LaCoGe in P-1 was studied in ML-r2SCAN, where its compression modulus equals 68 GPa.